ML estimates for real and hypothetical materials (not simulated directly)

* Fe-B-Ni glass (15 at.% B and 9 at.% Ni, balance Fe): ML-r2SCAN (remark: a learned potential made the glass; the modulus is about 15% above a fully relaxed glass's) Young modulus 161 GPa
* BaSb2Al4O12 [I4/m]: ML-r2SCAN me* 0.47 mₑ
* Bi6STe2 [P-3m1], single Bi ↔ Te site swap, charge: 0: ML-r2SCAN+rVV10 formation energy of a close antisite pair 0.00 eV
* film of CuAl2 (211) on TiAl (001): ML-r2SCAN+rVV10 (remark: this method failed a lab check) interfacial work of separation 3.95 J m-2
* Na2ZnS2 [Ibam], (101) surface, from the bulk band edges: ML-HSE06 VBM depth below vacuum 5.66 eV
* As6Ca3Hf2Ti [C2/m]: ML-r2SCAN free-carrier plasma frequency 2.12 eV
* C40Ge39Ti [Pmm2]: ML-HSE06 E_form 0.16 eV/atom
* Ti4FePt3 [Cm]: ML-r2SCAN average linear thermal expansion coefficient at 300 K 9.5 ×10⁻⁶ K⁻¹
* GaSc2Y [Cmcm]: ML-r2SCAN G 37.3 GPa
* Au4C3Ta4 [R-3m]: ML-r2SCAN G 78 GPa
* GdHgRbS3 [Cmcm]: ML-r2SCAN B0 28.0 GPa
* GeS5Sc2 [Cmmm]: ML-r2SCAN+rVV10 Tr(κL)/3 of the isotopically pure material at 300 K (BTE, r2SCAN functional) 7.0 W/m·K
* NpO6PaRb2 [P4/mmm]: ML-r2SCAN E_form -3.17 eV/atom
* Cl6NpTc [R-3]: ML-r2SCAN+rVV10 me* 4.9 mₑ
* Ca2Hg2N [R-3m]: ML-r2SCAN B0 45.2 GPa
* amorphous aluminum hafnium zirconium oxide (Al0.55Hf0.36Zr0.09O1.725): ML-r2SCAN with HSE06's shift (remark: a learned potential made the glass; this method failed a lab check) estimated Tauc-plot optical bandgap 5.63 eV
* BaBrNSr [R-3m]: ML-r2SCAN+rVV10 B0 49.0 GPa
* BiMg3O8VZn [I41/a]: ML-r2SCAN (remark: without LO-TO splitting) ω_max(Γ) 797 cm-1
* Mo3Zn [Pm-3n]: ML-r2SCAN average linear thermal expansion coefficient at 300 K 6.5 ×10⁻⁶ K⁻¹
* amorphous Ge-Te-Al (30 at.% Te and 23 at.% Al, balance Ge): ML-r2SCAN (remark: a learned potential made the glass) εs 18.9
* Hf [P63/mmc], tellurium dissolved at low concentration: ML-r2SCAN solution energy relative to the elemental solute -0.29 eV
* amorphous Si14.4K10.1Nb8.9B5.4O55.1N6.1: ML-r2SCAN with HSE06's shift (remark: a learned potential made the glass; this method failed a lab check) estimated Tauc-plot optical bandgap 4.21 eV
* InSn2Sb [Pmmn], (110) surface: ML-r2SCAN+rVV10 WF 4.30 eV
* Ni7PdS16 [R-3], neutral S vacancy, S-rich: ML-r2SCAN+rVV10 energy of formation 1.16 eV
* Pnma SrCO3(100) on P4mm BaTiO3(100): ML-r2SCAN+rVV10 (remark: this method failed a lab check) interfacial work of separation 1.00 J m-2
* P3121 GeO2(10-11) on Pmmm KAuO2(011): ML-r2SCAN+rVV10 (remark: this method failed a lab check) interfacial work of separation 1.18 J m-2
* ML WSSe (S side down) contacted by Zn (0001): ML-r2SCAN+rVV10 work of separation without relaxation 0.45 J m-2
* Zr3Nb2Cu4GeN6 [P-3m1], neutral N vacancy, N-rich: ML-r2SCAN energy of formation 2.02 eV
* BaGaRh [Pnma]: ML-r2SCAN electron-phonon resistivity at 300 K 66 μΩ-cm
* CuSiO3 [C2/c]: ML-r2SCAN+U (remark: without LO-TO splitting) ω_max(Γ) 1092 cm-1
* AlInTi4VZn [R3m], single V ↔ Ti site swap, charge: 0: ML-r2SCAN formation energy of a close antisite pair -0.14 eV
* H6HfK2O6 [R-3]: ML-r2SCAN ε∞ 2.59